Throughout this document, values are a machine-learned model's estimates of what the named functional would produce, not calculations or measurements. Some random noise has been added.

With the ML-estimated HSE06 functional, the neutral complex binding energy for a defect pair in crystalline InGaZnO4, with Ga and Zn ordered in rows with a vacancy on the In sublattice next to a single Be atom replacing Zn works out to about -0.3 eV.
If you need the binding energy (drop in energy from two distant neutral defects to one neutral pair) for interstitial Pd as a nearest neighbour of an interstitial Sc atom in ZnTe (F-43m), ML-estimated HSE06 gives 1.2 eV.
With ML-estimated r2SCAN, the segregation energy per atom (most stable interface position minus a position inside the semiconductor) for substitutional P on the Si site at the junction of Y and Si(111) (remark: an idealized interface) is -2.87 eV.
If ML-estimated HSE06 is used for an interstitial Ti atom trapped by the BiV complex in Ge (Fd-3m), the resulting trap binding energy (last interstitial only, all species neutral, positive if trapped) is about 2.4 eV.
Question: For the Au(111)/Nb-ended NbB2(0001) (aluminium diboride structure) interface after the addition of Mg at 12.0 atoms per nm² (remark: not checked against measurements), what is the interfacial work of separation (both surfaces relaxed, impurity retained by the one that binds it more strongly) in ML-estimated r2SCAN? Answer: 2.7 J/m2.
In the ML-estimated r2SCAN description of an extra F atom between lattice sites at the plane of contact between Gd (hcp) and SiGe(110) (remark: an idealized interface), the interfacial segregation energy is -5.77 eV.
Turning to Pb(111) on rhombohedral trifluoride-type AlF3(01-12) with a sheet density of 1.0e15 P atoms per cm² where the two meet (remark: not checked against measurements), the ML-estimated r2SCAN relaxed film-substrate work of separation amounts to 0.33 J/m2.
ML-estimated HSE06 binding energy for silicon containing a single Se atom replacing Si and an extra O atom between lattice sites as nearest neighbours (remark: all defects neutral): 0.4 eV.
The ML-estimated HSE06 result for the pair stabilization energy (energy saved by combining two neutral defects into a neutral complex) of Sc on the Cd sublattice with N on the Te sublattice as its nearest neighbour in CdTe is about 2.4 eV.
Density functional theory with ML-estimated r2SCAN puts the best-site segregation energy (interface minus semiconductor interior) for substitutional Be on the Si site at the junction of Ti3Au and Si(001) (remark: an idealized interface) at -2.2 eV.
The work of separation obtained with ML-estimated r2SCAN for the CuPd(110)/rutile-type IrO2(100) interface with S at a dose of 8.3e14 cm^-2 (remark: not checked against measurements) is about 0.9 J/m2.
Turning to monolayer MoS2 containing Hf substituting for Mo and the Co adatom as nearest neighbours (remark: all defects neutral), the ML-estimated HSE06 binding energy amounts to 2.0 eV.
At the ML-estimated HSE06 level, the pair binding energy (neutral charge states, negative if unbound) for substitutional Ni on the In site adjacent to Si substituting for O in In2O3 (Ia-3) is about 2.21 eV.
